Approximate values from a learned model.

We ran ML-r2SCAN with HSE06 band edges on nitrogen at the phosphorus position in SnCu4P10 (space group R3m, No. 160) (optimal growth conditions for forming the defect) (remark: further charges may be stable) and found that its defect formation energy of the 0 charge state for EF at the valence band edge is 1.63 eV.
We ran ML-r2SCAN with HSE06 band edges on zirconium at the yttrium position in Y2C3O9 (space group I213, No. 199) (optimal growth conditions for forming the defect) (remark: further charges may be stable) and found that its defect formation energy of the 0 charge state for EF at the valence band edge is 2.15 eV.
When N on S's site in RuS2 (space group Pa-3) (in the growth that favours it most) is calculated with ML-r2SCAN with HSE06 band edges (remark: further charges may be stable), the defect formation energy of the 0 charge state for EF at the valence band edge is 3.24 eV.
When Al on Mg's site in Ba2MgAs2 (space group Cmc21) (in the growth that favours it most) is calculated with ML-r2SCAN+rVV10 with HSE06 band edges (remark: further charges may be stable), the defect formation energy of the 0 charge state for EF at the valence band edge is 0.98 eV.
When fluorine at the oxygen position in CaLi2GeO4 (space group I-42m, No. 121) (optimal growth conditions for forming the defect) is calculated with ML-r2SCAN with HSE06 band edges (remark: further charges may be stable), the defect formation energy of the 0 charge state for EF at the valence band edge is 2.46 eV.
When Hf on Li's site in LiGaS2O8 (space group P2/c) (in the growth that favours it most) is calculated with ML-r2SCAN with HSE06 band edges (remark: further charges may be stable), the defect formation energy of the 0 charge state for EF at the valence band edge is 5.98 eV.
We ran ML-r2SCAN with HSE06 band edges on hydrogen in an interstitial position in cubic Y3KF10 (optimal growth conditions for forming the defect) (remark: further charges may be stable) and found that its defect formation energy of the 0 charge state for EF at the valence band edge is 3.06 eV.
We ran ML-r2SCAN with HSE06 band edges on hydrogen in an interstitial position in Mg2CaP2 (space group P-3m1, No. 164) (optimal growth conditions for forming the defect) (remark: further charges may be stable) and found that its defect formation energy of the 0 charge state for EF at the valence band edge is 2.17 eV.
We ran ML-r2SCAN+rVV10 with HSE06 band edges on the cadmium vacancy in ordered Zn0.5Cd0.5Te (space group P-4m2, No. 115) (optimal growth conditions for forming the defect) (remark: further charges may be stable) and found that its defect formation energy of the 0 charge state for EF at the valence band edge is 1.83 eV.
When nitrogen at the oxygen position in In2La2BaO7 (space group P42/mnm, No. 136) (optimal growth conditions for forming the defect) is calculated with ML-r2SCAN with HSE06 band edges (remark: further charges may be stable), the defect formation energy of the 0 charge state for EF at the valence band edge is 2.90 eV.
When a beryllium antisite on the cadmium site in BeCdSe2 (space group Cm, No. 8) (optimal growth conditions for forming the defect) is calculated with ML-r2SCAN+rVV10 with HSE06 band edges (remark: further charges may be stable), the defect formation energy of the 0 charge state for EF at the valence band edge is 0.14 eV.
We ran ML-r2SCAN+rVV10 with HSE06 band edges on the strontium vacancy in UPb2SrS6 (space group R3, No. 146) (optimal growth conditions for forming the defect) (remark: further charges may be stable) and found that its defect formation energy of the 0 charge state for EF at the valence band edge is 1.78 eV.